Machine-learning estimates for materials that may not exist:

Calculations on NbGaSe2O2 (P-1) with ML-r²SCAN + SOC yield a conduction-band spin-splitting coefficient α of 0.000 eV Å.
Calculations on Ag6Sn3Te2Se3S4 (R3c) with ML-r²SCAN shifted to the HSE06 gap yield an estimated optical absorption onset relative to Eg of 0.08 eV.
With ML-r2SCAN meta-GGA, we obtain for Ru3P2 (P-4m2) an absorptive part of the interband relative permittivity at 2 eV of 19.
With ML-r²SCAN+rVV10 shifted to the HSE06 gap, we obtain for C15H15NTe4 (P-1) an ideal PCE at 0.5 μm absorber thickness (direct transitions only) of 22 %.
Calculations on BaCoRu5Pb2Au4 (P1) with ML-r2SCAN meta-GGA yield a product of resistivity and mean free path of 28 ×10⁻¹⁶ Ω m².
Calculations on SrGe(BO3)2 (R-3) with ML-r2SCAN meta-GGA yield an estimated aV (lowest direct gap) of -6.5 eV.
Calculations on Cu5Si (P4/mmm) with ML-r2SCAN meta-GGA yield a reflection dip wavelength λ_dip of 462 nm.
Calculations on Y2CoCuSiPt5 (Cmc21) with ML-r2SCAN meta-GGA yield a colour parameter L* of 79.
With ML-r2SCAN meta-GGA, we obtain for Ti5WC6 (C2/m) a reflectance at the dip of 38 %.
Calculations on Y12Mg7Sc14Ge18 (Cm) with ML-r2SCAN meta-GGA yield an absorptive part of the interband relative permittivity at 5 eV of 9.
With ML-r2SCAN meta-GGA, we obtain for BaSn4 (I4/mmm) a resistivity × MFP along the best axis of 12 ×10⁻¹⁶ Ω m².
With ML-r²SCAN + SOC, we obtain for Ru2OI8 (C2/m) a CB spin splitting of 0 meV.
Calculations on Ag2LiRhCl6 (R3) with ML-r2SCAN meta-GGA yield an in-plane (ab) electron effective mass of 3 m₀.
Calculations on a (11-1) slab of ScCr2O6 (P21/c) with ML-r2SCAN meta-GGA yield an isotropic surface stress f (tensile positive) of 1.0 N/m.
Calculations on Cr2ZnC (P63/mmc) with ML-r2SCAN meta-GGA yield a d ln M/d ln V of 2.0.
With ML-r²SCAN+rVV10, we obtain for Na2YAcTe4 (C2/m) a ΔEf with SOC of -1.6 eV/atom.
Calculations on Ca3Cr2Bi4O14 (C2/c) with ML-r²SCAN+U yield a mean sound velocity vm of 2.4 km s⁻¹.
With ML-HSE06 hybrid DFT, we obtain for Ba8Sb5F (I-4) an estimated energy gap including spin-orbit interaction of 1.1 eV.
Calculations on La2IrS5 (Pbam) with ML-r2SCAN meta-GGA yield a reflectance at a wavelength of 633 nm of 29 %.
With ML-r2SCAN meta-GGA, we obtain for RbAu(SO4)2 (P21/c) a valence-band separation Ev1 − Ev2 of 0.00 eV.
Calculations on Ca3Ni6Cu2Mg (R-3m) with ML-r2SCAN meta-GGA yield an unscreened free-electron (Drude) plasma energy of 3.2 eV.
Calculations on Sr2Ho3Ir4Si10 (P4/mbm) with ML-r2SCAN meta-GGA (remark: 4f moments left out) yield a maximum sphere-projected spin moment of 0.2 μB.
Calculations on YScH2Br4 (P-1) with ML-r²SCAN+rVV10 shifted to the HSE06 gap yield a birefringence (λ = 589 nm) of 0.12.
Calculations on YPtSn2 (Cmcm) with ML-r2SCAN meta-GGA yield a daylight transmittance of a 10 nm film of 23 %.
With ML-r2SCAN meta-GGA, we obtain for KBe2F5 (C2) a polaron effective mass m*p (electron) of 2.1 m₀.
Calculations on KAuCl4 (potassium chloroaurate) (C2/c) with ML-r²SCAN+rVV10 yield an energy of cohesion of 2.8 eV/atom.
Calculations on Hf5Sb (Cmmm) with ML-r2SCAN meta-GGA yield an unscreened free-electron (Drude) plasma energy of 3.2 eV.
With ML-r2SCAN meta-GGA, we obtain for Y2CaZrO (P4/mmm) an energy width ΔE of the hyperbolic window of 0.00 eV.
Calculations on a (102) slab of ordered InP0.75As0.25 (I-42m) with ML-r²SCAN+rVV10 yield an estimated Eg,surf of 0.7 eV.
Calculations on ordered Hg0.5Zn0.5Te (Pmc21) with ML-r2SCAN meta-GGA yield a valence-band separation Ev1 − Ev2 of 0.00 eV.
Calculations on Np4PuS10 (I4/m) with ML-r2SCAN meta-GGA yield a mass per unit volume of 7.3 g cm⁻³.
With ML-r²SCAN+rVV10 shifted to the HSE06 gap, we obtain for BaInP2N5 (P212121) a long-wavelength limit of the optical refractive index n∞ of 2.1.